Learned estimates of DFT results for known or invented materials (not simulated directly):

| crystal | symmetry | case | functional | formation energy [eV] |
|---|---|---|---|---|
| GaMg2Ba2Si4N9 | I-4, #82 | neutral point defect Va_{N}, N-rich limit | ML-DFT (r2SCAN) | 4.49 |